ML estimates for real and hypothetical materials (not simulated directly).

ML-DFT (r2SCAN) run on Rb2LaMg2BiTe2O12 (space group P21) finished: effective mass (holes) = 3.22 mₑ
ML-r2SCAN+rVV10 run on Cs2Li2TeSe4 (space group C2/m) finished: effective mass (holes) = 1.10 mₑ
ML-r2SCAN+U run on MgHfAs2O6 (space group P1) finished: effective mass (holes) = 2.28 mₑ
ML-DFT (r2SCAN) run on SrCuBe2F8 (space group P-1) finished: effective mass (holes) = 30.9 mₑ
ML-r2SCAN+rVV10 run on LaCl2Br (space group Cmcm) finished: effective mass (holes) = 1.66 mₑ
ML-r2SCAN+rVV10 run on RbCaBr3 (space group C2/m) finished: effective mass (holes) = 4.1 mₑ
ML-r2SCAN+rVV10 run on C11H16N2O4S (space group P21) finished: effective mass (holes) = 10.7 mₑ
ML-DFT (r2SCAN) run on BaYZnCu3O5 (space group Im-3) finished: effective mass (holes) = 3.6 mₑ
ML-DFT (r2SCAN) run on Ca3SeO4I2 (space group Amm2) finished: effective mass (holes) = 1.64 mₑ
ML-DFT (r2SCAN) run on Li3ZrSc3Te7S (space group P21) finished: effective mass (holes) = 0.40 mₑ
ML-DFT (r2SCAN) run on Y4Sc2Cr3O18 (space group P-1) finished: effective mass (holes) = 7.8 mₑ
ML-r2SCAN+rVV10 run on CsRbBeF4 (space group P21/m) finished: effective mass (holes) = 8.6 mₑ
ML-r2SCAN+rVV10 run on K14Ag7Bi3Sb8Se34 (space group I-4) finished: effective mass (holes) = 1.96 mₑ
ML-DFT (r2SCAN) run on BiCuCoSe3 (space group P212121) finished: effective mass (holes) = 1.51 mₑ
ML-DFT (r2SCAN) run on Cs2TlGaS5 (space group Cmc21) finished: effective mass (holes) = 2.92 mₑ
ML-DFT (r2SCAN) run on Zr2RuPdSb2 (space group I-42d) finished: effective mass (holes) = 0.89 mₑ